At the ML-r2SCAN+rVV10 with HSE06 band edges level, Pnma SrSnO3(001) on P3221 SiO2(10-11), fit 2 shows a valence offset (film less substrate) of 1.22 eV. At the ML-r2SCAN+rVV10 with HSE06 band edges level, R-3m B6As(01-12) on R-3m RbLaO2(0001) shows a valence offset (film less substrate) of -1.61 eV. At the ML-r2SCAN+rVV10 with HSE06 band edges level, the LiBr(110)/Ag2SO4(001) heterojunction shows a valence offset (film less substrate) of -0.19 eV. According to ML-r2SCAN+rVV10 with HSE06 band edges, Fm-3m SrS(100) on F-43m GaAs(110), fit 2 has a valence offset (film less substrate) of -1.04 eV. At the ML-r2SCAN+rVV10 with HSE06 band edges level, Pnma Ca2SiO4(100) on F-43m GaP(110) shows a valence offset (film less substrate) of -1.78 eV. At the ML-r2SCAN+rVV10 with HSE06 band edges level, R-3m RbLaO2(10-14) on Fm-3m BaF2(111), fit 2 shows a valence offset (film less substrate) of 3.91 eV. According to ML-r2SCAN+rVV10 with HSE06 band edges, the Cr2O3(01-12)/NdOBr(001) heterojunction (remark: 4f levels left out) has a valence offset (film less substrate) of 1.25 eV. According to ML-r2SCAN+rVV10 with HSE06 band edges, the ZnCl2(010)/YScO3(110) heterojunction has a valence offset (film less substrate) of -0.76 eV. At the ML-r2SCAN+rVV10 with HSE06 band edges level, the BaZrN2(001)/AlGaAs2(100) [zincblende (110)] heterojunction shows a valence offset (film less substrate) of 0.87 eV. According to ML-r2SCAN+rVV10 with HSE06 band edges, the SnO(001)/hexagonal MoTe2(0001) heterojunction has a valence offset (film less substrate) of 0.66 eV. At the ML-r2SCAN+rVV10 with HSE06 band edges level, the MnSe(100)/Sn2S3(001) heterojunction shows a valence offset (film less substrate) of 0.69 eV. According to ML-r2SCAN+rVV10 with HSE06 band edges, the YCrO3(001)/CaNb2O4(100) heterojunction has a valence offset (film less substrate) of -2.67 eV. At the ML-r2SCAN+rVV10 with HSE06 band edges level, the CuAlSe2(110)/KH(110) heterojunction shows a valence offset (film less substrate) of 1.46 eV. At the ML-r2SCAN+rVV10 with HSE06 band edges level, the NaBr(100)/AlGaAs2(001) [zincblende (100)] heterojunction shows a valence offset (film less substrate) of -2.71 eV. According to ML-r2SCAN+rVV10 with HSE06 band edges, the CuAlSe2(110)/TlBiS2(01-12) heterojunction, lattice match 2 has a valence offset (film less substrate) of -0.03 eV. At the ML-r2SCAN+rVV10 with HSE06 band edges level, the PbSe(100)/MgAl2O4(110) heterojunction shows a valence offset (film less substrate) of 3.35 eV.